| formula | space group | method | mean hole effective mass mh* [m0] |
|---|---|---|---|
| BaPm2F8 | C2/m | ML-r²SCAN, averaged at 300 K, over all directions | 6.6 |